Estimated by a model fitted to DFT

MnPt (101) (P4/mmm)/CrB (010) (Cmcm) | ML-predicted r2SCAN+rVV10 | interface separation energy: 4.33 J m-2
Pd2Si (10-10) (P-62m)/NbSi2 (10-10) (P6_222) | ML-predicted r2SCAN+rVV10 | interface separation energy: 3.35 J m-2
Nb5Se4 (110) (I4/m)/ZrSi (001) (Cmcm) | ML-predicted r2SCAN+rVV10 | interface separation energy: 1.62 J m-2
NdZn (100) (Pm-3m)/AgGaTe2 (110) (I-42d) | ML-predicted r2SCAN+rVV10 (remark: this method failed a lab check: work of separation) | interface separation energy: 1.92 J m-2
LaSF (001) (P4/nmm)/SrZrO3 (010) (Pnma) | ML-predicted r2SCAN+rVV10 | interface separation energy: 1.2 J m-2
Ru (0001) (P6_3/mmc)/BaMoO4 (101) (I4_1/a) | ML-predicted r2SCAN+rVV10 (remark: this method failed a lab check: work of separation) | interface separation energy: 0.8 J m-2
CuPN2 (101) (I-42d)/NaF (100) (Fm-3m) | ML-predicted r2SCAN+rVV10 | interface separation energy: 0.55 J m-2
LaZn5 (0001) (P6/mmm)/Mo2C (010) (Pbcn) | ML-predicted r2SCAN+rVV10 | interface separation energy: 3.38 J m-2